Task: estimate the ML-r2SCAN with HSE06 band edges result for the F vacancy in hexagonal SrZnBO3F (space group P-6, hexagonal) (Δμ at the growth limit of lowest defect ΔH_f) (remark: further charges may be stable).
Answer: formation energy with Fermi level at valence band top (charge +1) -2.9 eV

Q: What does ML-r2SCAN with HSE06 band edges give for As on Se's site in Th2Se5 (space group Pbcn) (in the growth that favours it most) (remark: further charges may be stable)?
A: The formation energy with Fermi level at valence band top (charge +1) is 1.6 eV.

Q: What does ML-r2SCAN+rVV10 with HSE06 band edges give for a Pb substitutional on Bi in rhombohedral Bi2TeS2 (space group R3m, rhombohedral) (Δμ at the growth limit of lowest defect ΔH_f) (remark: further charges may be stable)?
A: The formation energy with Fermi level at valence band top (charge +1) is 0.7 eV.

Task: estimate the ML-r2SCAN with HSE06 band edges result for Al on Be's site in Be2C (space group Fm-3m) (in the growth that favours it most) (remark: further charges may be stable).
Answer: formation energy with Fermi level at valence band top (charge +1) 0.8 eV

Task: estimate the ML-r2SCAN with HSE06 band edges result for the Se vacancy in orthorhombic AlCdSeS (space group I2_12_12_1, orthorhombic) (Δμ at the growth limit of lowest defect ΔH_f) (remark: further charges may be stable).
Answer: formation energy with Fermi level at valence band top (charge +1) 1.1 eV

Task: estimate the ML-r2SCAN with HSE06 band edges result for a Zr substitutional on Lu in monoclinic LuSiBO5 (space group P2_1/c, monoclinic) (Δμ at the growth limit of lowest defect ΔH_f) (remark: further charges may be stable).
Answer: formation energy with Fermi level at valence band top (charge +1) -3.6 eV

Task: estimate the ML-r2SCAN+rVV10 with HSE06 band edges result for a Br substitutional on Se in tetragonal Ga2SbSe4 (space group P4/nnc, tetragonal) (Δμ at the growth limit of lowest defect ΔH_f) (remark: further charges may be stable).
Answer: formation energy with Fermi level at valence band top (charge +1) -0.4 eV

Task: estimate the ML-r2SCAN with HSE06 band edges result for a F substitutional on O in Rh2O3(II)-type Ga2O3 (Δμ at the growth limit of lowest defect ΔH_f) (remark: further charges may be stable).
Answer: formation energy with Fermi level at valence band top (charge +1) -2.9 eV

Q: What does ML-r2SCAN with HSE06 band edges give for antisite Si on the Sn sublattice in orthorhombic Sn3SiO8 (space group Immm, orthorhombic) (Δμ at the growth limit of lowest defect ΔH_f) (remark: further charges may be stable)?
A: The formation energy with Fermi level at valence band top (charge +1) is 0.2 eV.

Task: estimate the ML-r2SCAN with HSE06 band edges result for a Zr substitutional on Sc in rhombohedral Sc4Ba3O9 (space group R-3m, rhombohedral) (Δμ at the growth limit of lowest defect ΔH_f) (remark: further charges may be stable).
Answer: formation energy with Fermi level at valence band top (charge +1) -3.6 eV

Q: What does ML-r2SCAN with HSE06 band edges give for a F substitutional on O in tetragonal SnGeO4 (space group I4_1md, tetragonal) (Δμ at the growth limit of lowest defect ΔH_f) (remark: further charges may be stable)?
A: The formation energy with Fermi level at valence band top (charge +1) is -2.4 eV.

Task: estimate the ML-r2SCAN+rVV10 with HSE06 band edges result for an In substitutional on Cd in orthorhombic CdErCsTe3 (space group Cmcm, orthorhombic) (Δμ at the growth limit of lowest defect ΔH_f) (remark: further charges may be stable).
Answer: formation energy with Fermi level at valence band top (charge +1) -0.7 eV

Q: What does ML-r2SCAN with HSE06 band edges give for interstitial Mg in CaMg2Ga2P4 (space group R-3m) (in the growth that favours it most) (remark: further charges may be stable)?
A: The formation energy with Fermi level at valence band top (charge +1) is 1.2 eV.

Task: estimate the ML-r2SCAN with HSE06 band edges result for a Pm substitutional on Ba in tetragonal ZrBa2O4 (space group I4/mmm, tetragonal) (Δμ at the growth limit of lowest defect ΔH_f) (remark: further charges may be stable).
Answer: formation energy with Fermi level at valence band top (charge +1) -3.2 eV

Task: estimate the ML-r2SCAN with HSE06 band edges result for a W substitutional on Nb in cation-ordered rock salt NbLi3O4 (Δμ at the growth limit of lowest defect ΔH_f) (remark: further charges may be stable).
Answer: formation energy with Fermi level at valence band top (charge +1) -4.0 eV

Task: estimate the ML-r2SCAN with HSE06 band edges result for a Pt substitutional on Al in rhombohedral Al2O3 (space group R-3c, rhombohedral) (Δμ at the growth limit of lowest defect ΔH_f) (remark: further charges may be stable).
Answer: formation energy with Fermi level at valence band top (charge +1) -1.3 eV